Approximate values: calculated results with some random noise added.

If approximate r²SCAN+rVV10 with HSE06 band edges is used for the YAlO3 (100)–Zn (0001) interface, the resulting Schottky barrier Φn is 3.63 eV.
Evaluating the Schottky barrier Φn for a ZrB12/InAs (001) Schottky junction (remark: this method failed its lab check) with approximate r²SCAN with HSE06 band edges gives -0.90 eV.
Within approximate r²SCAN+rVV10 with HSE06 band edges, the Schottky barrier Φn for TiN(001) on Li3PO4(010) (lithiophosphate structure) comes to about 2.38 eV.
In approximate r²SCAN+rVV10 with HSE06 band edges, the Schottky barrier Φn associated with I4/mmm La2BiO2(103) on Fm-3m Li2S(110) (remark: this method failed a lab check: a barrier's change between two metals on one substrate) is 1.61 eV.
Here the Schottky barrier Φn for the SrO (110)–Os (0001) interface is given by approximate r²SCAN+rVV10 with HSE06 band edges as about 2.2 eV.
For reference, the approximate r²SCAN with HSE06 band edges Schottky barrier Φn for a Zr5Si3/Ga2AsSb (001) Schottky junction (remark: this method failed a lab check: a barrier's change between two contacts on one III–V crystal; this method failed a lab check: a barrier's change between two nitrides or other such compounds on Si or Ge) is about -0.11 eV.
Within the approximate r²SCAN with hybrid band edges approximation, the electron injection barrier for an Y0.6Al0.4O1.5 gate dielectric on SiGe (remark: a learned potential made the glass; this method failed its lab check) takes the value about 2.36 eV.
For the Schottky barrier Φn of a Pd2B/6H-SiC (0001) Schottky junction (remark: this method failed its lab check), approximate r²SCAN with HSE06 band edges yields about 1.3 eV.
According to approximate r²SCAN with HSE06 band edges, the Schottky barrier Φn for HfGa3 on 6H-SiC(000-1) (remark: this method failed its lab check) equals about 1.24 eV.
At the approximate r²SCAN+rVV10 with HSE06 band edges level, the Schottky barrier Φn for a film of CuAl2 (110) on InGaZnO4 (11-20) (remark: this method failed a lab check: a barrier's change between two metals on one substrate) is about 0.00 eV.
Evaluating the Schottky barrier Φn for Rh on AlN(000-1) (remark: this method failed its lab check) with approximate r²SCAN with HSE06 band edges gives about 4.0 eV.
Next is the Cd (0001)/monolayer MoSe2 contact (remark: this method failed a lab check: a barrier's change between two contacts, against spectra), where approximate r²SCAN+rVV10 with HSE06 band edges puts the Schottky barrier Φn at 0.5 eV.
Method: approximate r²SCAN+rVV10 with HSE06 band edges; property: Schottky barrier Φn; structure: a film of Zr (0001) on BaSrTi2O6 (100) [perovskite (110)] (remark: this method failed a lab check: a barrier's change between two metals on one substrate); value: about 0.00 eV.
Q: What is the approximate r²SCAN+rVV10 with HSE06 band edges Schottky barrier Φn for Hf(0001) on NaCl(001) (rock salt structure)? A: 2.02 eV.
Entry for the corundum-type In2O3 (0001)–W (110) interface: approximate r²SCAN+rVV10 with HSE06 band edges Schottky barrier Φn = about -1.26 eV.
In the approximate r²SCAN+rVV10 with HSE06 band edges description of the La-terminated La2SiO5 (010)–Pt (111) interface, the Schottky barrier Φn is about 3.4 eV.
For a TaPt3/c-BN (001) Schottky junction (remark: this method failed its lab check), the approximate r²SCAN with HSE06 band edges Schottky barrier Φn is about 3.49 eV.
For TiRu on Si(111) (remark: this method failed its lab check), the approximate r²SCAN with HSE06 band edges Schottky barrier Φn is about 0.17 eV.
